These calculated values have been blurred a little, so none is exact

At the approximate DFT-HSE06 level, an In–N defect pair (InHf–NO) in monoclinic hafnium oxide (space group P21/c, monoclinic) shows a transition level above valence band (+4/+3) of 0.62 eV.

At the approximate DFT-HSE06 level, C on Si's site next to interstitial H in 4H-SiC (space group P63mc) shows a binding energy (positive if they attract) (between neutral defects) of 2.39 eV.

At the approximate DFT-r2SCAN level, diffusion of the Sn_Ga-v_Ga complex in β-gallium oxide (charge state -2) (remark: r2SCAN's barrier changed by -0.33 eV from the smaller supercell to the larger, so it may not be converged in the cell's size) shows a migration barrier (along [0 1 0]) of 2.64 eV.

According to approximate DFT-HSE06, Sc on Ga's site next to Sc on Ga's site in wurtzite GaN (space group P63mc) has a binding energy (positive if they attract) (Sc_Ga(0) + Sc_Ga(0) → Sc_Ga–Sc_Ga(0)) of -0.43 eV.

At the approximate DFT-HSE06 level, Cl on O's site next to Ge on Al's site in α-Al2O3 (space group R-3c) (remark: the host may rearrange around Cl_O(-1); some electrons of Ge_Al(-3) may be the host's own) shows a binding energy (positive if they attract) (Fermi level at the conduction band's bottom) of 1.51 eV.

At the approximate DFT-HSE06 level, F on O's site next to Sr on Hf's site in HfZrO4 (space group Pc) (an ordered alloy) shows a transition level above valence band (-1/-3) of 5.58 eV.

According to approximate DFT-HSE06, an O–Zr defect pair (ON–ZrAl) in aluminum nitride has a transition level above valence band (+1/0) of 4.64 eV.

According to approximate DFT-HSE06, a C–O defect pair (CB–ON) in hexagonal boron nitride has a transition level above valence band (-1/-2) of 4.75 eV.

At the approximate DFT-HSE06 level, a Ge–Ge defect pair (GeLa–GeLa) in A-type lanthanum oxide (remark: the host may rearrange around Ge_La–Ge_La(+3)) shows a binding energy (positive if they attract) (Ge_La(+1) + Ge_La(+1) + h⁺ → Ge_La–Ge_La(+3)) of 0.34 eV.